These calculated values have been blurred a little, so none is exact

When beryllium replacing a silicon atom paired with an oxygen atom at an interstitial site in 4H-SiC is calculated with approximate HSE06 (remark: Be_Si–O_i can rearrange into a lower defect), the energy of the 0/-1 transition above the valence band top is 0.89 eV.